Output of a DFT surrogate for real and hypothetical materials (not calculations):

We ran ML-r²SCAN on Nb3Ga2 on diamond(110) and found that its interfacial energy is 4.1 J m⁻². We ran ML-r²SCAN on Pd$_{3}$Sn deposited on ZnO(000$\bar{1}$) and found that its interfacial energy is 1.3 J m⁻². When VN deposited on AlGaSb$_{2}$(001) is calculated with ML-r²SCAN, the interfacial energy is 0.7 J m⁻². When Zr5Ge3 on Si(111), with segregated S is calculated with ML-r²SCAN, the interfacial energy is 0.0 J m⁻². When Hf$_{2}$Cu deposited on GaP(001) is calculated with ML-r²SCAN, the interfacial energy is -0.4 J m⁻². When VZn3 on Si(001) is calculated with ML-r²SCAN, the interfacial energy is 1.0 J m⁻². When NiSi deposited on CdTe(001) is calculated with ML-r²SCAN, the interfacial energy is 1.3 J m⁻². When ZrCr$_{2}$ deposited on ZnO(000$\bar{1}$) is calculated with ML-r²SCAN, the interfacial energy is -3.3 J m⁻². When Er$_{5}$Si$_{3}$ deposited on Si(001), with interfacial Cl is calculated with ML-r²SCAN, the interfacial energy is 0.0 J m⁻². When Os on diamond(111) is calculated with ML-r²SCAN, the interfacial energy is 4.3 J m⁻². When Pt on H-terminated diamond(001) is calculated with ML-r²SCAN, the interfacial energy is 1.9 J m⁻². When Hf$_{3}$Si$_{2}$ deposited on ZnO(0001) is calculated with ML-r²SCAN, the interfacial energy is -3.4 J m⁻². When NiSi2 on AlAs(110) is calculated with ML-r²SCAN, the interfacial energy is 1.1 J m⁻². We ran ML-r²SCAN on AuGa$_{2}$ deposited on GaP(001) and found that its interfacial energy is 0.9 J m⁻². We ran ML-r²SCAN on Ti$_{2}$AlC deposited on AlN(10$\bar{1}$0) and found that its interfacial energy is 0.9 J m⁻². We ran ML-r²SCAN on IrSn2 on InP(001) and found that its interfacial energy is 0.9 J m⁻². We ran ML-r²SCAN on Sc$_{3}$Si$_{5}$ deposited on H-terminated diamond(110) and found that its interfacial energy is 0.4 J m⁻². We ran ML-r²SCAN on V2B3 on AlGaN2(0001) and found that its interfacial energy is 2.1 J m⁻². When Ru2P on AlN(0001) is calculated with ML-r²SCAN, the interfacial energy is 2.2 J m⁻². When HfNi2Si2 on InAlAs2(110) is calculated with ML-r²SCAN, the interfacial energy is 1.2 J m⁻². We ran ML-r²SCAN on Ho on β-Ga2O3(010) and found that its interfacial energy is -6.2 J m⁻². When Pd$_{2}$Ga deposited on H-terminated diamond(111) is calculated with ML-r²SCAN, the interfacial energy is 0.2 J m⁻². When W$_{2}$B deposited on ZnO(000$\bar{1}$) is calculated with ML-r²SCAN, the interfacial energy is 1.2 J m⁻². When NiSi$_{2}$ deposited on β-Ga$_{2}$O$_{3}$(010) is calculated with ML-r²SCAN, the interfacial energy is 0.8 J m⁻². When VSb$_{2}$ deposited on 3C-SiC(001) is calculated with ML-r²SCAN, the interfacial energy is 1.9 J m⁻². When Mo$_{5}$Si$_{3}$ deposited on AlN(0001) is calculated with ML-r²SCAN, the interfacial energy is 2.7 J m⁻². We ran ML-r²SCAN on RhPb deposited on O-terminated diamond(110) and found that its interfacial energy is 1.8 J m⁻². We ran ML-r²SCAN on NbNi3 on AlSb(001) and found that its interfacial energy is 0.6 J m⁻². We ran ML-r²SCAN on Zr5Si3 on InP(110) and found that its interfacial energy is -0.1 J m⁻². We ran ML-r²SCAN on VN deposited on GaN(0001) and found that its interfacial energy is 1.1 J m⁻². When NbCr$_{2}$ deposited on GaN(0001) is calculated with ML-r²SCAN, the interfacial energy is 1.1 J m⁻². When ErAs deposited on In$_{2}$AsP(001) is calculated with ML-r²SCAN, the interfacial energy is 0.6 J m⁻².